Estimated by a model fitted to DFT

## Sn(100) on Ta2B(101) (CuAl2 structure)
ML-predicted r2SCAN+rVV10 results
remark: this method has passed no lab check, and failed one on pairs that react
ideal work of separation: 3 J m⁻²

## monoclinic yttrium disilicate (110) covered by β′-TaRu(111)
ML-predicted r2SCAN+rVV10 results
remark: this method failed a lab check: work of separation
ideal work of separation: 1.9 J m⁻²